Approximate values from a learned model for real and hypothetical materials

[ML-r2SCAN+rVV10] amorphous Si92B8 oxynitride with 19% N (remark: a learned potential made the glass): density = 2.34 g cm⁻³